Compound; Symmetry; Method; Rigidity modulus [GPa]
TaPd24Cu2Zn10Al11; P-3m1; ML-r2SCAN; 37.6
MgZr2As2; C2/c; ML-r2SCAN; 50
Hf2TiC3; P-62m; ML-r2SCAN; 179
Zr₄MnGa₃; No. 25; ML-r2SCAN; 60
Mg₃Mn₂Zn₂Ni₂; No. 166; ML-r2SCAN; 50
Lu₂ZrO₅; No. 115; ML-r2SCAN; 56
Al₃₅BN₃₆; No. 156; ML-r2SCAN; 135
Sr4BaMg5; P4/mmm; ML-r2SCAN; 12.4
Bi₃ZnO; No. 63; ML-r²SCAN+rVV10; 12.8
Sc₂MoO₅; No. 58; ML-r2SCAN; 83
Ca₄GdSn₅Se₁₁; No. 87; ML-r2SCAN; 25.0
HfSnMoTe₆; No. 12; ML-r²SCAN+rVV10; 16.5
Y₃Ga₅HfO₁₄; No. 150; ML-r2SCAN; 40.9
Sc₅Tl₆; No. 123; ML-r2SCAN; 27.5
C₈H₁₃CdF₂N₅O₄; No. 2; ML-r²SCAN+rVV10; 7.6
Sc₄OsAl₃; No. 229; ML-r2SCAN; 58
LaInTeO₆; No. 1; ML-r2SCAN; 50
HfCrC₂; No. 166; ML-r2SCAN; 184
LiInGeS₄; No. 74; ML-r²SCAN+rVV10; 28.7
V2Ge7H8Pd14; Ama2; ML-r2SCAN; 45.7
Ta₇Nb₂GeS₁₃; No. 66; ML-r2SCAN; 64
SrCu₅Si₇; No. 44; ML-r2SCAN; 60
CuAu₃Zn₆; No. 11; ML-r2SCAN; 27.0
Ga3Rh5Se12; C2; ML-r2SCAN; 37.2
LaAsSe₃; No. 62; ML-r2SCAN; 24.6
CsKPu3FeO12; C2/m; ML-r2SCAN; 36.6
chromium(VI) oxide; No. 19; ML-r²SCAN+U; 10.1
CoNi₇Sn₈; No. 8; ML-r2SCAN; 57
Cs₄MgBi₂; No. 8; ML-r²SCAN+rVV10; 4.81
CaMoN3; C2/m; ML-r²SCAN+rVV10; 53
La₈Zn₂IrRh; No. 127; ML-r2SCAN; 13.5
Ra₂Be₃H₁₀; No. 12; ML-r2SCAN; 22.7